Rough figures, taken from calculations and perturbed at random

With approximate HSE06, we obtain for the N-on-O substitution next to substitutional C on the O site in monoclinic HfO2 (remark: a level of C_O–N_O may be missing) a binding energy in the neutral charge state of 3.21 eV.